# Neural-network predictions for materials that may not exist

ML-r2SCAN meta-GGA predicts that V₆TaGa (Pm3̄) has an imaginary part of the interband dielectric function at 1.5 eV of 39.7.
ML-r2SCAN meta-GGA predicts that Cu₂SnS₃F₂ (P1̄) has an electron-polaron mass m_pol of 1.53 m0.
ML-r2SCAN meta-GGA gives YP₃O₉ (C222₁) a longitudinal acoustic velocity of 6.46 km s⁻¹.
ML-r2SCAN meta-GGA predicts that Ba₄AlH₉AuF₄ (Pca2₁) has an ω_max of 1807 cm^-1.
ML-r2SCAN+rVV10 gives a film of hexagonal Sc₅Si₃(101̄0) on fcc Cu(111), lattice match 2 a shortest nearest-neighbor distance across the interface of 2.34 angstrom.
ML-r2SCAN meta-GGA predicts that La₂ZrCu (Cmmm) has a Debye temperature TD of 198 K.
ML-r2SCAN meta-GGA gives Ca₁₄AlIn (Amm2) an imaginary part of the interband dielectric function at 1 eV of 30.3.
ML-r2SCAN shifted to the HSE06 gap gives C₁₃H₁₁N₃O₅ (P2₁) a direct absorption coefficient at 589 nm of 0.0 per μm.